Estimated by a model fitted to DFT

Crystal; Functional; Remark; Work of interfacial separation [J m-2]
NdZn(110) on a NaNO3(11-20) substrate; ML-predicted r2SCAN+rVV10; this method failed a lab check: work of separation; 1.41